Wherever a method is named below, the value is a machine-learned estimate of what it would give, not a calculation or measurement. Some random noise has been added.

Result for the Mg(0001)/Hf-ended orthorhombic perovskite-type SrHfO3(101) junction incorporating 5.3 atoms/nm² of N (remark: this method failed a lab check: a work of adhesion's change between two substrates), ML-predicted r2SCAN+rVV10 level, relaxed work of adhesion: about 1.5 J/m2.
With the ML-predicted HSE06 functional, the neutral-pair binding energy for one Sn atom in place of a host W atom and the V_W defect in adjacent positions in the bulk 2H-WS2 lattice works out to 0.7 eV.
For reference, the ML-predicted HSE06 neutral-pair binding energy for a single Cr interstitial paired with the Mo_i defect at nearest-neighbour distance in rutile TiO2 is 0.3 eV.
The value we adopt for the ML-predicted HSE06 interstitial trapping energy of interstitial Li attached to a monovacancy with two Mg substituted in its first shell in Ge (Fd-3m) (remark: all defects neutral) is about 1.2 eV.
The table lists the ML-predicted r2SCAN segregation energy (negative when the best interface site is more stable than a site inside the semiconductor) for amorphous Nb2O5 on Si(001) with an extra C atom between lattice sites at the interface (remark: an idealized interface; a learned potential made the glass) as -1.69 eV.
The binding energy for a pair of adjacent defects in SiGe, ordered as zinc blende (the real alloy is random) comprising one Sn atom in place of a host Si atom and the Fe_Si substitutional defect (remark: all defects neutral), according to ML-predicted HSE06, is about 0.2 eV.
In this work, the interstitial-to-cluster binding energy for the Cl interstitial trapped by a vacancy decorated with three Al on adjacent substitutional sites in germanium (remark: all defects neutral) at the ML-predicted HSE06 level is about 4.2 eV.
Applied to a layer of Pt(111) on a substrate of rutile-type RuO2(110) with 7.7 atoms of F per square nanometre sandwiched between them (remark: not checked against measurements), ML-predicted r2SCAN gives the separation energy per unit area (after relaxation, impurity kept on the side that minimizes the energy) as 1.05 J/m2.
We report the ML-predicted HSE06 defect-defect binding energy for an interstitial C atom as a nearest neighbour of Cu occupying one Si site in SiGe, ordered as zinc blende (the real alloy is random) (remark: all defects neutral) as 1.34 eV.
Question: For Sc occupying one Y site in the first coordination shell of the H-on-O substitution in Y2O3 (Ia-3), what is the complex binding energy (sum of the two neutral formation energies minus that of the neutral pair) in ML-predicted HSE06? Answer: 0.0 eV.
Evaluating the neutral-pair binding energy (positive when the pair is more stable than its separate neutral parts) for the nearest-neighbour configuration of one Y atom in place of a host Si atom and a single H atom replacing Ge in SiGe, ordered as zinc blende (the real alloy is random) with ML-predicted HSE06 gives about 3.4 eV.
For the defect-pair binding energy (all species neutral, positive for attraction) for monolayer MoTe2 with one Cl atom adsorbed on the sheet sitting right next to substitutional Ag on the Te site, the ML-predicted HSE06 value is 2.15 eV.
When an extra Ni atom between lattice sites trapped at a vacant Si site in SiGe is treated with ML-predicted HSE06, the neutral binding energy (referenced to the two isolated neutral defects, positive if pairing is favoured) is 3.26 eV.
Next is a substitutional Ga atom at the interface between NbNi3 (relaxed from COD 1522733) and Si(001) (remark: an idealized interface), where ML-predicted r2SCAN puts the segregation energy (negative when the best interface site is more stable than a site inside the semiconductor) at -0.8 eV.
With exchange and correlation described by ML-predicted r2SCAN, the work of adhesion (energy per area to part the interface into relaxed surfaces, leaving the impurity where the energy is lower) for Al(111) on Ti-ended aluminium diboride-type TiB2(0001) with Cr at 1/3 monolayer coverage trapped beneath the film (remark: not checked against measurements) is 4.29 J/m².
Note on interstitial Li as a nearest neighbour of a single F atom replacing Si in silicon: neutral-state binding energy with ML-predicted HSE06 is 1.58 eV.
Going by ML-predicted r2SCAN, the best-site segregation energy (interface minus semiconductor interior) for Sb on a host lattice site at the interface that Si(001) forms with amorphous Al2Mg2O5 (remark: an idealized interface; a learned potential made the glass) should be -0.5 eV.
Q: What is the ML-predicted r2SCAN+rVV10 work of separation (relaxed separated slabs minus the joined interface, per unit area, with the impurity on its preferred side) for SnO2(100) (rutile structure) covered first with O at a dose of 7.9e14 cm^-2 and then with Ag(111) (remark: this method failed a lab check: a work of adhesion's change between two substrates)? A: about 0.8 J/m².
